Machine-learning estimates, not calculations

We ran ML-predicted r²SCAN+rVV10 on hexagonal Tm(0001) covered by tetragonal YSi2(103) and found that its interfacial work of separation is 2.7 J/m^2.
We ran ML-predicted r²SCAN+rVV10 on a film of Mg(0001) on TaN(10−10) (tungsten carbide type) (remark: this method has passed no lab check, and failed one on pairs that react) and found that its interfacial work of separation is 1.9 J/m^2.
When B1 LaBi(100) covered by ε-Cu15Si4(110) is calculated with ML-predicted r²SCAN+rVV10, the interfacial work of separation is 1.8 J/m^2.
We ran ML-predicted r²SCAN+rVV10 on orthorhombic Sr2PdO3(001) covered by pyrochlore-type La2Zr2O7(110) and found that its interfacial work of separation is 1.1 J/m^2.
We ran ML-predicted r²SCAN+rVV10 on tetragonal Y2BiO2(101) covered by orthorhombic HfSi(001) and found that its interfacial work of separation is 2 J/m^2.
When tetragonal AgAlSe2(101) covered by bct In(101) is calculated with ML-predicted r²SCAN+rVV10 (remark: this method failed a lab check: work of separation), the interfacial work of separation is 0.8 J/m^2.
When orthorhombic SiS2(010) covered by cubic SrMg(100) is calculated with ML-predicted r²SCAN+rVV10 (remark: this method failed a lab check: work of separation), the interfacial work of separation is 0.5 J/m^2.
We ran ML-predicted r²SCAN+rVV10 on tetragonal Y2BiO2(103) covered by CuAu-I-type MnPt(110) and found that its interfacial work of separation is 1.8 J/m^2.
We ran ML-predicted r²SCAN+rVV10 on trigonal AgScSe2(0001) covered by face-centered cubic Rh(110) (remark: this method failed a lab check: work of separation) and found that its interfacial work of separation is 2 J/m^2.
When Pnma BaI2(100) on Pnma Cs2S(100) is calculated with ML-predicted r²SCAN+rVV10, the interfacial work of separation is 0.3 J/m^2.
When trigonal CaCd2As2(0001) covered by CaF2-type NiSi2(111) is calculated with ML-predicted r²SCAN+rVV10 (remark: this method failed a lab check: work of separation), the interfacial work of separation is 1 J/m^2.
When cubic Sc2O3(100) covered by B1 TbTe(100) is calculated with ML-predicted r²SCAN+rVV10 (remark: this method failed a lab check: work of separation), the interfacial work of separation is 1.2 J/m^2.
We ran ML-predicted r²SCAN+rVV10 on Pm-3m ScRh3(100) on R-3m RbSmSe2(10-14) (remark: this method failed a lab check: work of separation) and found that its interfacial work of separation is 1.7 J/m^2.
When rhombohedral RbLaO2(10-14) covered by cubic C(110) is calculated with ML-predicted r²SCAN+rVV10, the interfacial work of separation is 1 J/m^2.
When Fm-3m BaO(100) on P63/mmc WSe2(0001) is calculated with ML-predicted r²SCAN+rVV10, the interfacial work of separation is 0.4 J/m^2.
When B3 AlSb(110) covered by orthorhombic BaPd(010) is calculated with ML-predicted r²SCAN+rVV10 (remark: this method failed a lab check: work of separation), the interfacial work of separation is 1 J/m^2.